Estimates for ideal, clean interfaces

P4_2/mnm MnO2 (101) covered by Pmmn Cu3Sn (001) / ML-r²SCAN+rVV10 (remark: this method failed a lab check: work of separation) / work of separation 1.6 J/m²
I4/mcm CuAl2 (110) covered by P2_1/c MoO2 (100) / ML-r²SCAN+rVV10 / work of separation 2.16 J/m²
R3m GeTe (11-20) covered by Fd-3m LiGa (110) / ML-r²SCAN+rVV10 (remark: this method failed a lab check: work of separation) / work of separation 0.95 J/m²
Pm-3m ScPd3 (100) covered by P4/mmm Sr2Nb5O9 (001) / ML-r²SCAN+rVV10 / work of separation 2.19 J/m²
Pca2_1 ZrO2 (110) covered by Pm-3m ScAl3 (110) / ML-r²SCAN+rVV10 (remark: this method failed a lab check: work of separation) / work of separation 1.79 J/m²
P4/mmm MnPt (101) covered by Pm-3m CoAl (100) / ML-r²SCAN+rVV10 / work of separation 4.69 J/m²
Fm-3m ThN (100) covered by I4/mcm Ta2B (101) / ML-r²SCAN+rVV10 / work of separation 3.29 J/m²
Pm-3m NiAl(111) on I-42d AgInS2(101) / ML-r²SCAN+rVV10 (remark: this method failed a lab check: work of separation) / work of separation 1.68 J/m²
Pm-3m AuZn (111) covered by Im-3m Ta (100) / ML-r²SCAN+rVV10 / work of separation 3.57 J/m²
P-3m1 PtSe2(0001) on I41md NbP(001) / ML-r²SCAN+rVV10 / work of separation 2.36 J/m²
C2/c GdNbO4 (110) covered by P6_3/mmc Ti2InN (0001) / ML-r²SCAN+rVV10 (remark: this method failed a lab check: work of separation) / work of separation 2.23 J/m²
R-3m KLuS2(10-14) on P-4m2 AlInAs2(100) [zincblende (110)] / ML-r²SCAN+rVV10 / work of separation 0.61 J/m²
Pm-3m VIr3(111) on P63/mmc Hf(0001) / ML-r²SCAN+rVV10 / work of separation 5.69 J/m²
P63/mmc Tm(0001) on P-3m1 SnS2(0001) / ML-r²SCAN+rVV10 (remark: this method failed a lab check: work of separation) / work of separation 3.72 J/m²
F-43m BeSe (110) covered by Pm-3m FeNi3 (100) / ML-r²SCAN+rVV10 (remark: this method failed a lab check: work of separation) / work of separation 1.78 J/m²
Pm-3m FeNi3 (111) covered by Pmmn Cu3Al (100) / ML-r²SCAN+rVV10 / work of separation 4.34 J/m²